A fitted model's guesses for known or invented materials.

Calculations on FeHfF<sub>6</sub> (Immm) with ML-PBEsol+U yield an ε<sub>s</sub> of 6.1.

Calculations on Sc3Re2Pb2B8 (P-6m2) with ML-DFT (r2SCAN) yield a G of 94 GPa.

Calculations on the (110) surface of Ba2ZnSb2 (Ibam) (from the bulk band edges) with ML-hybrid DFT (HSE06) yield a VBM depth below vacuum of 2.6 eV.

With ML-r2SCAN+rVV10 with HSE06 band edges, we obtain for a Fm-3m Pt (110) contact on P-3m1 CaZn<sub>2</sub>As<sub>2</sub> (0001) (remark: this method failed a lab check) an electron Schottky barrier of 0.8 eV.

Calculations on a Sc<sub>Zn</sub> center in La<sub>3</sub>ZnScS<sub>7</sub> (Cm) with ML-DD-RSH-CAM (remark: further charges may be stable) yield a (0/-) thermodynamic transition level above the valence band edge of 2.8 eV.

With ML-r2SCAN with HSE06 band edges, we obtain for a Li<sub>Sr</sub> center in SrBiO<sub>2</sub>Br (Cmcm) (in the growth environment that most promotes this defect) (remark: further charges may be stable) a defect formation energy at mid-gap of 0.3 eV.

With ML-HSE06 + SOC, we obtain for the junction between GaSb and GaAs, pseudomorphic on InP(001) (remark: this method failed a lab check) a conduction band discontinuity ΔE<sub>c</sub> (positive if higher in GaAs) of -0.6 eV.

Calculations on PbBiO<sub>2</sub>At (I4mm) with ML-hybrid DFT (HSE06) yield a predicted band-gap energy of 1.8 eV.

Calculations on a Nb (110)/Ta-terminated tungsten carbide-structured TaN (0001) stack with ML-r2SCAN+rVV10 (remark: this method failed a lab check) yield an interfacial cleavage energy of 5.3 J/m^2.

Calculations on ScPtCu (Cmcm) with ML-DFT (r2SCAN) yield a G of 47 GPa.

With ML-DFT (r2SCAN), we obtain for non-crystalline Ga<sub>2</sub>O<sub>3</sub>–SiO<sub>2</sub> (78.6 mol% Ga<sub>2</sub>O<sub>3</sub>, 21.4 mol% SiO<sub>2</sub>) (remark: a learned potential made the glass) a zero-frequency dielectric constant of 10.

Calculations on the (111) surface plane of CaCu<sub>2</sub>SnSe<sub>4</sub> (Ama2) (from the bulk band edges) with ML-r2SCAN+rVV10 yield a VBM depth below vacuum of 5.0 eV.

With ML-r2SCAN+rVV10 with HSE06 band edges, we obtain for a Fm-3m BaF<sub>2</sub> (111)/Fm-3m BaS (111) stack a valence band discontinuity ΔE<sub>v</sub> (positive if higher in BaF<sub>2</sub>) of -4.4 eV.

With ML-DFT (r2SCAN), we obtain for PdFe4Ge2 (P-1) a heat of formation of -0.1 eV/atom.

Calculations on a CuAu (101)/LiYF<sub>4</sub> (101) stack with ML-r2SCAN+rVV10 with HSE06 band edges yield an electron Schottky barrier of 4.5 eV.

Calculations on the (10-10) surface plane of TlPd<sub>2</sub>S<sub>3</sub> (P-3m1) with ML-DFT (r2SCAN) yield a VBM depth below vacuum of 5.4 eV.

With ML-hybrid DFT (HSE06), we obtain for a V<sub>Li</sub> center in LiAsSe<sub>2</sub> (Cc) (remark: further charges may be stable) a (0/-) thermodynamic transition level above the valence band edge of 0.2 eV.

With ML-DFT (r2SCAN), we obtain for Zn<sub>4</sub>Ca<sub>3</sub>Ru<sub>17</sub> (P-43m) a predicted band-gap energy of 0.0 eV.

Calculations on the (110) surface plane of AgCu<sub>2</sub>AsSe<sub>4</sub> (I-42m) with ML-r2SCAN+rVV10 yield a surface energy σ of 0.5 J/m^2.

Calculations on the (10-2) surface of La3RuRh (P21/c) with ML-DFT (r2SCAN) yield a r²SCAN ΔE<sub>ads</sub>(O) of -2.7 eV.

Calculations on the (0001) surface plane of PbMnO<sub>3</sub> (R-3) with ML-r2SCAN+rVV10 yield a VBM depth below vacuum of 4.4 eV.

With ML-r2SCAN+rVV10 with HSE06 band edges, we obtain for an I4/mcm Nb<sub>5</sub>Si<sub>3</sub> (110) contact on R-3m CuAlO<sub>2</sub> (01-12) (remark: this method failed a lab check) an electron Schottky barrier of 1.4 eV.

With ML-r2SCAN+rVV10, we obtain for BaCd<sub>2</sub>Sb<sub>2</sub> (Pnma) (temperature: 300) an isotope-pure κ<sub>ph</sub> at room temperature, averaged over directions (BTE, r2SCAN) of 0.7 W m⁻¹ K⁻¹.

With ML-r2SCAN+rVV10, we obtain for an Ir (001)/TiSi-terminated Ti<sub>5</sub>Si<sub>3</sub> (10−11) stack (remark: this method failed a lab check) an interfacial cleavage energy of 5.5 J/m^2.

With ML-r2SCAN+rVV10, we obtain for ZnIn<sub>2</sub>GeSb<sub>4</sub> (P2<sub>1</sub>) (300 K) an isotope-pure lattice thermal conductivity (LTC) of 9 W m⁻¹ K⁻¹.

Calculations on SrGe5Se6 (C2/m) with ML-hybrid DFT (HSE06) yield a predicted band-gap energy of 0.9 eV.

Calculations on the YAu/Si (110) metal-semiconductor junction, with Cl segregation with ML-r2SCAN with HSE06 band edges (remark: this method failed a lab check) yield an electron Schottky barrier of 0.4 eV.

With ML-DFT (r2SCAN), we obtain for Er3Te2Ga9 (Immm) a Drude plasma energy ħΩ_p of 3.8 eV.

Calculations on Mg<sub>4</sub>NiTe<sub>4</sub> (P-43m) with ML-r2SCAN+rVV10 yield a G of 16 GPa.

Calculations on CaSn<sub>2</sub>Bi (P4/mmm) with ML-r2SCAN+rVV10 yield a bulk modulus of 51 GPa.

Calculations on Ca<sub>4</sub>ZnO<sub>5</sub> (P2<sub>1</sub>/m) with ML-GW (G0W0 from r2SCAN) yield a predicted band-gap energy of 5.3 eV.

Calculations on amorphous Ge21In25Se54 with ML-r2SCAN+rVV10 (remark: a learned potential made the glass) yield an energy of formation of -0.4 eV/atom.